In place of calculations or measurements, all entries below give a machine-learned model's estimate of what the named method would yield. Some random noise has been added.

Estimated relaxed separation energy per unit area for B-ended Ta2B(001) (CuAl2 structure) covered first with an amount of C equivalent to 1.43 ML and then with K(110) (remark: not checked against measurements) (ML-estimated r2SCAN): 1.0 J/m2.
Using ML-estimated r2SCAN, we find that the work of separation for the Rh(001)-on-MgGa2O4(001) (spinel structure) interface carrying 7.2e14 B atoms per square centimetre (remark: not checked against measurements) is 1.2 J/m2.
For Pd(111)/Zr-ended ZrB2(0001) (aluminium diboride structure) with 1.2e15 atoms/cm² of Cl between film and substrate (remark: not checked against measurements), we find the ML-estimated r2SCAN relaxed work of separation to be 0.1 J/m².
As for an extra Na atom between lattice sites held at a complex of one vacancy and four Be on adjoining lattice sites in Ge, the incremental binding energy (separate cluster and interstitial minus the combined complex, all neutral) with ML-estimated HSE06 comes out at 2.27 eV.
Estimated neutral binding energy (referenced to the two isolated neutral defects, positive if pairing is favoured) for the first-neighbour pair formed by the Zr_i defect and vanadium occupying one Ge site in SiGe (ML-estimated HSE06): 1.9 eV.
Note that the ML-estimated r2SCAN+rVV10 relaxed work of separation for the interface between Ni(001) and rutile-type RuO2(100) containing B at a dose of 5.4e14 cm^-2 (remark: this method has passed no lab check, and failed one on pairs that react) is 2.63 J/m2.
Next is one Pt atom in an interstitial position immediately neighbouring one Cr atom in an interstitial position in β-Si3N4 (remark: all defects neutral), where ML-estimated HSE06 puts the binding energy at about 2.22 eV.
If ML-estimated r2SCAN is used for the Li(110)/Nb-ended NbB2(0001) (aluminium diboride structure) junction incorporating 10.8 atoms/nm² of Al (remark: not checked against measurements), the resulting relaxed separation work is about 1.9 J/m².
Method: ML-estimated HSE06; property: binding energy; structure: the first-neighbour pair formed by substitutional N on the As site and the La_Ga substitutional defect in GaAs (F-43m) (remark: all defects neutral); value: about 1.6 eV.
In this work, the binding energy (separated minus paired, all defects neutral) for an interstitial Pd atom immediately neighbouring substitutional Ca on the Be site in BeO (P63mc) at the ML-estimated HSE06 level is about 0.8 eV.
ML-estimated HSE06 predicts the neutral-pair binding energy (positive when the pair is more stable than its separate neutral parts) for a single N atom replacing O and an interstitial Pt atom on neighbouring sites in In2O3 (Ia-3) to be 2.7 eV.
Next is the Mo3Ge/Si(110) heterointerface hosting the vanadium interstitial (remark: an idealized interface), where ML-estimated r2SCAN puts the segregation energy (final minus initial energy as the dopant leaves the semiconductor interior for the best interface site) at -2.43 eV.
According to ML-estimated r2SCAN, the impurity-modified work of separation for a layer of Ag(111) on a substrate of B-ended TiB2(0001) (aluminium diboride structure) with a sheet density of 1.1e15 Ti atoms per cm² sandwiched between them (remark: not checked against measurements) equals 3.2 J/m².
The best-site segregation energy that ML-estimated r2SCAN assigns to an interface between HfRh and Ge(001) containing Si on a host lattice site (remark: an idealized interface) is -0.4 eV.
[ML-estimated HSE06] The defect binding energy (pair and separate parts all uncharged, positive means bound) for the Zr adatom as a nearest neighbour of substitutional Sn on the Te site in monolayer MoTe2 is -0.1 eV.
The value we adopt for the ML-estimated HSE06 pairing energy (isolated neutral defects minus neutral pair, positive if bound) of Ti at a site normally held by B and C on the N sublattice on neighbouring sites in cubic BN is 4.00 eV.
For a system consisting of the first-neighbour pair formed by Nb substituting for Zn and the P-on-S substitution in zinc-blende ZnS, the ML-estimated HSE06 association energy (energy released on pairing, with all species neutral) is 4.04 eV.
